Surrogate-model predictions for materials that may not exist (not simulated directly)

When trigonal Mg3FeTa2O9 (space group #164) is calculated with ML-r2SCAN+U, the E_form is -2.89 eV per atom.

When triclinic BaSr3B4O12 (space group #1) is calculated with ML-hybrid DFT (HSE06), the predicted bandgap is 5.23 eV.

We ran ML-r2SCAN+rVV10 with HSE06 band edges on As-site O in tetragonal MgGa2SnAs4 (space group #121) (remark: further charges may be stable) and found that its ε(1-/0) − Ev is 0.68 eV.

We ran ML-DFT (r2SCAN) on the (10-1) surface plane of monoclinic Y2Te4O11 (space group #15) (from the bulk band edges) and found that its ionization potential is 6.19 eV.

We ran ML-r2SCAN+rVV10 with HSE06 band edges on P4/mmm PdHg(101) on P-4m2 AlGaAs2(112) [zincblende (110)], fit 3 (remark: this method failed a lab check) and found that its electron injection barrier is 0.98 eV.

We ran ML-DFT (r2SCAN) on trigonal Cu4SbTe4As3 (space group #156) and found that its shear modulus is 20.6 GPa.

When SbCH glass (atomic ratio Sb:C:H = 14:63:23, mass density 1.973 g cm⁻³) is calculated with ML-r2SCAN+rVV10 (remark: a learned potential made the glass), the Young's modulus of elasticity is 107 GPa.

When monoclinic ZrVO4 (space group #13) is calculated with ML-DFT (r2SCAN), the r2SCAN-BTE orientationally averaged lattice thermal conductivity at 300 K in the isotopically pure limit is 8.9 W/(m K).

We ran ML-DFT (r2SCAN) on the (011) surface plane of orthorhombic La3NbO7 (space group #20) (from the bulk band edges) and found that its ionization potential is 6.01 eV.

We ran ML-DFT (r2SCAN) on amorphous Te56Nb28Ge12Al4 oxide (remark: a learned potential made the glass) and found that its total dielectric constant (electronic + ionic) is 20.8.

We ran ML-r2SCAN+rVV10 with HSE06 band edges on P63/mmc Ti2GaN(0001) on F-43m ZnS(111)A (remark: this method failed a lab check) and found that its electron injection barrier is 1.04 eV.

We ran ML-hybrid DFT (HSE06) on Sr-site Ga in orthorhombic Sr2ZnAs2 (space group #72) (remark: further charges may be stable) and found that its ε(0/1+) − Ev is 0.53 eV.

We ran ML-DFT (r2SCAN) on a-ZrO2 with a crystalline SbNbN2 overlayer (remark: a learned potential made the glass) and found that its work of separation with slabs frozen at the interface geometry is 1.44 J m-2.

When amorphous Zr59Ta35Mg6 oxide is calculated with ML-r2SCAN+rVV10 (remark: a learned potential made the glass), the Young's modulus of elasticity is 122 GPa.

When Cs4Al2Zn2In4S13 (space group I-4) is calculated with ML-r2SCAN and r2SCAN+rVV10, the optical permittivity ε_opt is 4.36.

We ran ML-DFT (r2SCAN) on a-Al2O3 with a crystalline W3TaC4 overlayer, with 7 interfacial O atoms per nm² (remark: a learned potential made the glass; this method failed a lab check) and found that its metal gate effective work function is 4.67 eV.

When Cd(0001)/MgO(110) is calculated with ML-r2SCAN+rVV10 with HSE06 band edges, the electron injection barrier is 2.96 eV.

We ran ML-DFT (r2SCAN) on a dilute In solute in cubic Mn (manganese metal) (space group #217) and found that its enthalpy of solution from the pure element is -0.15 eV.

When tetragonal Zr2SeN2 (space group #139) is calculated with ML-DFT (r2SCAN), the static k value is 25.8.

When tetragonal Au15Sb (space group #123) is calculated with ML-DFT (r2SCAN), the shear modulus is 15.0 GPa.

When the (211) surface of CaPd2Al9 (space group I41/amd) is calculated with ML-DFT (r2SCAN), the WF is 4.05 eV.

When the (110) surface plane of orthorhombic TaCa (space group #65) is calculated with ML-DFT (r2SCAN), the WF is 2.73 eV.

We ran ML-DFT (r2SCAN) on amorphous Hf67Al33 oxynitride with 50% N (remark: a learned potential made the glass) and found that its total dielectric constant (electronic + ionic) is 20.0.

When monoclinic Y2(BF4)F5 (space group #11) is calculated with ML-r2SCAN+rVV10, the predicted bandgap is 7.71 eV.